# Estimates from a network trained on simulations for possibly hypothetical materials

Calculations on AlLa2Sb2 [#72] with ML-r2SCAN+rVV10 yield an ε2 at 0.75 eV excluding the intraband (Drude) term of 18.2. With ML-DFT-r2SCAN, we obtain for Ag7BaGaSr5Y [#12] an ε2 at 0.75 eV excluding the intraband (Drude) term of 43.5. With ML-DFT-r2SCAN, we obtain for Sr2AuGa2 [P4/mbm] an ε2 at 0.75 eV excluding the intraband (Drude) term of 33.1. Calculations on Mg5Sn6Te [Cmmm] with ML-DFT-r2SCAN yield an ε2 at 0.75 eV excluding the intraband (Drude) term of 63. With ML-DFT-r2SCAN, we obtain for Au6CdPd3Pt4 [#12] an ε2 at 0.75 eV excluding the intraband (Drude) term of 53. With ML-DFT-r2SCAN, we obtain for CuS8V4 [#216] an ε2 at 0.75 eV excluding the intraband (Drude) term of 14.5. Calculations on Ge32Sc15Y [#8] with ML-DFT-r2SCAN yield an ε2 at 0.75 eV excluding the intraband (Drude) term of 53. Calculations on Pd15Sn4Al [P4/mmm] with ML-DFT-r2SCAN yield an ε2 at 0.75 eV excluding the intraband (Drude) term of 31.7. With ML-DFT-r2SCAN, we obtain for AsNi18Pu3S16 [#139] an ε2 at 0.75 eV excluding the intraband (Drude) term of 31.8. With ML-DFT-r2SCAN, we obtain for AuNi3Zn4 [#139] an ε2 at 0.75 eV excluding the intraband (Drude) term of 25.5. Calculations on MnMg2ZrCu2Au2 [P-4m2] with ML-DFT-r2SCAN yield an ε2 at 0.75 eV excluding the intraband (Drude) term of 48.7. With ML-DFT-r2SCAN, we obtain for As6CaIr [P4/mmm] an ε2 at 0.75 eV excluding the intraband (Drude) term of 18.0.